Values estimated by a neural network for materials that may not exist (not simulated directly).

With ML-r2SCAN meta-GGA, we obtain for Rb3Ca2HgF9 (space group P-3m1) a r2SCAN band gap without spin-orbit coupling of 4.32 eV.
Calculations on La4Mo9Pd9Pt2 (space group C2/m) with ML-r2SCAN meta-GGA yield a relative change in magnetic moment per unit volumetric strain, (dM/M)/(dV/V) of 5.34.
Calculations on TiSrZnGa (space group Pmmm) with ML-r2SCAN meta-GGA yield a speed of sound (transverse waves) of 2.59 km/s.
With ML-r2SCAN meta-GGA, we obtain for CaV2Ag2PdO6 (space group P21212) an elastic stiffness C12 of 86 GPa.
Calculations on Ba4Cd3In2SiAs8 (space group P21) with ML-r2SCAN meta-GGA yield a maximum longitudinal piezoelectric voltage coefficient of 30 mV m/N.
With ML-r2SCAN meta-GGA, we obtain for Hf5VZn6 (space group Immm) a solar energy absorption of an opaque layer of 44.6 %.
Calculations on Al2WS4 (space group I-42m) with ML-r²SCAN+rVV10 and r²SCAN yield a highest longitudinal-optic (LO) polar mode frequency of 511 1/cm.
Calculations on CrTiTaO6 (space group P42nm) with ML-r²SCAN+U and HSE06 yield a maximum longitudinal piezoelectric voltage coefficient of 7 mV m/N.
Calculations on LiAg2AsS4 (space group C2/c) with ML-HSEsol yield a volume of 20.9 Å^3/atom.
With ML-r²SCAN+U, we obtain for Mg2MnCo5Rh2O14 (space group R3m) an absorption cross section per unit volume of a small sphere in water from 700 to 1350 nm of 3.09 μm²/μm³.
Calculations on La17Cu2Ge9Pt3Au (space group C2/m) with ML-r2SCAN meta-GGA yield a volume of 28.3 Å^3/atom.
Calculations on Sr2ZnWN4 (space group Pmn21) with ML-r2SCAN meta-GGA yield a lattice contribution to the permittivity ε_latt of 7.1.
With ML-r²SCAN+rVV10 shifted to the HSE06 gap, we obtain for RbK2SbS4 (space group I-42m) a refractive index at 589 nm for light polarized along c of 2.05.
With ML-r2SCAN meta-GGA, we obtain for SrAg2SiSe4 (space group I222) a speed of longitudinal sound waves of 3.52 km/s.
With ML-r²SCAN+rVV10, we obtain for orthorhombic YGe (010)/cubic Sc2O3 (110) an interface dipole (ID) of 0.91 eV.
Calculations on Pr4Pd3Ru10Pt3 (space group Amm2) with ML-r2SCAN meta-GGA yield a Debye temperature TD of 311 K.